A fitted model's guesses for known or invented materials (not simulated directly):

compound & symmetry & case & functional & result \\
\hline
As3Ge3INa4O12 & P1 & - & ML-r²SCAN & ε_∞ 3.01 \\
Mg2O2Sb & I4/mmm & (103)-oriented surface & ML-r²SCAN & surface energy 0.67 J/m^2 \\